Machine-learning estimates, not calculations

| formula | functional | remark | work per unit area to separate the interface into two free surfaces [J m⁻²] |
|---|---|---|---|
| PdHg(110)/Cs₂TeBr₆(111) | ML-estimated r2SCAN+rVV10 | this method failed a lab check: work of separation | 0.37 |